Neural-network predictions:

## ZnS(CO<sub>3</sub>)<sub>2</sub> in P2<sub>1</sub>/m, no. 11, at 300 K
ML-DFT (r2SCAN) results
volumetric heat capacity at constant volume: 2.18 MJ/(m³ K)

## La<sub>5</sub>Pd<sub>4</sub>Sn in P-4m2, no. 115
ML-DFT (r2SCAN) results
hyperbolic bandwidth: 0.000 eV

## KYbPbS4 in P21
ML-r2SCAN shifted to the HSE06 gap results
linear absorption coefficient (direct transitions, 589 nm): 6.5 per μm

## protactinium tetraiodide in I4<sub>1</sub>/amd, no. 141
ML-r2SCAN+rVV10 shifted to the HSE06 gap results
direct optical absorption onset E<sub>onset</sub> at 1 μm⁻¹: 3.12 eV